Machine-learning estimates for possibly hypothetical materials (not calculations).

## Y16Sb15CoO48 (space group P1)
ML-HSE results
predicted electronic band gap: 2.19 eV

## RaYbF5 (space group C2/c, No. 15)
ML-r²SCAN results
predicted electronic band gap: 1.17 eV

## RbK3Hg12Te8 (space group R-3m)
ML-r²SCAN results
shear elastic modulus: 8.6 GPa

## Fm-3m MnSe(100) on Fm-3m MgS(100)
ML-r2SCAN+rVV10 with HSE06 band edges results
valence band lineup (film measured from the substrate): 1.69 eV

## YSc2Cu4Ge4 (space group Immm, No. 71)
ML-r²SCAN results
mean linear CTE at 300 K: 12.8 ppm/°C

## BaHfZnAs3 (space group Cmcm)
ML-r2SCAN+rVV10 results
formation energy from the elements: -0.95 eV per atom

## monolayer GaTe/Pb(100)
ML-r2SCAN+rVV10 with HSE06 band edges results
remark: this method failed a lab check
n-type Schottky barrier: 0.49 eV

## KZnF3(100) deposited on GeSb2Te4(0001)
ML-r2SCAN+rVV10 results
remark: this method failed a lab check
ideal work of separation: 0.39 J/m²

## Tb2Tc3Ga (space group P63/mmc), (0001) surface
ML-RPBE results
O adsorption energy (RPBE): -0.92 eV

## film of PtGeSe(010) on CrN(100)
ML-r2SCAN+rVV10 with HSE06 band edges results
valence band lineup (film measured from the substrate): 0.11 eV

## InAsP (P content 68.75%)/AlAs heterojunction, (001) orientation, at the in-plane lattice constant of GaAs
ML-HSE06 with spin–orbit coupling results
remark: this method failed a lab check
conduction band lineup (second layer measured from the first layer): 0.45 eV

## La2TiTl4ZnSe8(001) surface (space group P-4b2, No. 117), from the bulk band edges
ML-r2SCAN+rVV10 results
E_vac − E_VBM: 4.85 eV

## VMo2N3 (space group P-6m2, No. 187)
ML-r²SCAN results
bulk modulus B0: 353 GPa

## β-Ga2O3/β-Al1.25Ga0.75O3 on β-Al1.25Ga0.75O3(001)
an ML model of a dielectric-dependent hybrid with spin–orbit coupling results
remark: this method failed a lab check
valence band lineup (first layer measured from the second layer): 0.20 eV

## ScAl3Sb4 (space group Cm, No. 8)
ML-r²SCAN results
shear elastic modulus: 22.2 GPa

## InPd2Si2 (space group I4/mmm, No. 139)
ML-r²SCAN results
shear elastic modulus: 28.9 GPa

## CsZn2AsH2(101) surface (space group Cmcm, No. 63)
ML-r2SCAN+rVV10 results
surface formation energy: 0.38 J/m²

## CaLa4Ga5 (space group P3m1, No. 156)
ML-r²SCAN results
ħω_p: 2.40 eV

## Rb6Li6HgF18 (space group Cc, No. 9)
ML-r²SCAN results
effective mass of holes: 16.3 m_e

## ordered Ba5.25Ca1.75La3Ge3Pd (space group C2/m, No. 12)
ML-r²SCAN results
ħω_p: 1.04 eV

## Ba4NiO6 (space group R-3c)
ML-r2SCAN+U results
effective mass of holes: 2.37 m_e

## BeO(10−10)–Os(0001) interface
ML-r2SCAN+rVV10 results
remark: this method failed a lab check
ideal work of separation: 0.86 J/m²

## Fe2CoPb (space group Cmcm, No. 63)
ML-r²SCAN results
predicted electronic band gap: 0.00 eV

## ZnSc4Hf(AsO4)6 (space group C2/m, No. 12), migration of the arsenic vacancy, ion charge: 2, path: the easiest
ML-r2SCAN on a learned potential's paths results
diffusion energy barrier: 1.93 eV